Estimated by a model fitted to DFT

compound  functional  remark  work of separation [J m-2]
SrTiO3(100)/LaN(100)  ML-predicted r²SCAN+rVV10  -  3.4
Ta2AlC(0001)/BaPbO3(001)  ML-predicted r²SCAN+rVV10  this method failed a lab check: work of separation  5.3
R3c Ag3AsS3(11-20) on Fm-3m LiI(100)  ML-predicted r²SCAN+rVV10  -  0.3
Pt2Si3(10-10)/CuAl2(101)  ML-predicted r²SCAN+rVV10  -  2.3